However they are worded, all statements below give machine-learned estimates of the named method's results, not calculations or measurements. Some random noise has been added.

When the Rh(001)/lithium niobate-type LiNbO3(11-20) stack with 6.1 atoms/nm² of F between the layers (remark: not checked against measurements) is treated with estimated r2SCAN, the impurity-modified work of separation is 1.26 J/m2.
Note on a single Li interstitial placed at the amorphous Zn0.7Zr0.3O1.3-on-Si(001) interface (remark: an idealized interface; a learned potential made the glass): segregation energy (energy change on moving the dopant from inside the semiconductor to its most stable interface site) with estimated r2SCAN is -1.4 eV.
Based on estimated HSE06, the pair binding energy for one N atom in place of a host Si atom adjacent to substitutional vanadium in silicon (remark: all defects neutral) is estimated at about 2.3 eV.
The segregation energy per atom (most stable interface position minus a position inside the semiconductor) for a single Pd interstitial at the boundary between Si(001) and a film of Pt2Ge (Fe2P type) (remark: an idealized interface), according to estimated r2SCAN, is -0.9 eV.
The short answer is that the estimated r2SCAN relaxed work of separation for W(110) in contact with TaN-ended ε-Fe2N-type Ta2N(10-11) across an interface containing 2.8 atoms of Cl per square nanometre (remark: not checked against measurements) is 1.6 J/m2.
Estimated HSE06 predicts the neutral-pair binding energy for the 1NN complex of a single Ni interstitial with one S atom in an interstitial position in silicon to be about 1.28 eV.
Estimated r2SCAN puts the segregation energy (dopant energy at the best interface site minus that inside the semiconductor) for Mg at a site normally held by Si at the Pb/Si(110) interface (remark: an idealized interface) at about -2.47 eV.
